# Predictions of a model fitted to DFT for known or invented materials (not simulated directly)

| compound | functional | remark | volumetric mass density [g cm⁻³] |
|---|---|---|---|
| amorphous Zn71Zr19Ga10 oxide | ML-r²SCAN+rVV10 | a learned potential made the glass | 5.47 |
| a-Co-Zr-B (22 at.% Zr and 16 at.% B, balance Co) | ML-r2SCAN | a learned potential made the glass | 7.85 |
| non-crystalline In-Mg-Al-O (cation ratio In:Mg:Al = 50:35:15) | ML-r²SCAN+rVV10 | a learned potential made the glass | 5.26 |
| non-crystalline Fe-P-H (14 at.% P and 13 at.% H, balance Fe) | ML-r2SCAN | a learned potential made the glass | 6.95 |
| non-crystalline Ge-S-Sb-Te (25 at.% S, 21 at.% Sb and 19 at.% Te, balance Ge) | ML-r²SCAN+rVV10 | a learned potential made the glass | 4.88 |
| non-crystalline Se-Y-Te (10 at.% Y and 2 at.% Te, balance Se) | ML-r²SCAN+rVV10 | a learned potential made the glass | 4.42 |
| non-crystalline La34Al8.5O44.8N12.6 | ML-r²SCAN+rVV10 | a learned potential made the glass | 5.81 |
| non-crystalline Se-Te-Sb (24 at.% Te and 22 at.% Sb, balance Se) | ML-r²SCAN+rVV10 | a learned potential made the glass | 5.25 |